Learned estimates of DFT results:

Crystal & Symmetry & Functional & Shear modulus G [GPa] \\
\hline
BaLa2Al2Ge2 & Immm & ML-r²SCAN & 33.4 \\
C11H6LiNO4 & P-1 & ML-r2SCAN+rVV10 & 7.9 \\
BaCaZn & P4/nmm & ML-r2SCAN+rVV10 & 11.0 \\
AgSe & C2/c & ML-r²SCAN & 10.5 \\